Machine-learning estimates, not calculations

compound & method & remark & work of separation [J/m²] \\
\hline
P63/mmc Co(0001) on P63/mmc VP(10-10) & ML-r²SCAN+rVV10 & - & 3.32 \\
cubic magnesium stannide (111)/monoclinic arsenic telluride (001) interface & ML-r²SCAN+rVV10 & - & 0.63 \\
cubic V3Sn(100)/hafnium oxide (001) (Pbca) interface & ML-r²SCAN+rVV10 & this method failed a lab check: work of separation & 2.7 \\
rhombohedral rubidium iodate (11-20)/tetragonal palladium sulfide (101) interface & ML-r²SCAN+rVV10 & - & 0.83 \\
cubic vanadium nitride (100)/hexagonal ytterbium disilicide (10-11) interface & ML-r²SCAN+rVV10 & - & 1.34 \\
R-3m B13C2(0001) on P42/mnm MoO2(100) & ML-r²SCAN+rVV10 & - & 4 \\
Fddd TiSi2(001) on Pm-3m Ni3Si(111) & ML-r²SCAN+rVV10 & - & 4.66 \\
orthorhombic chromium tetraboride (101)/cubic aluminum(100) interface & ML-r²SCAN+rVV10 & - & 2.6 \\